Nd$_2$IrO$_5$ [Pnma, No. 62] | ML-r²SCAN | E$_b$ (electron polaron): 172 meV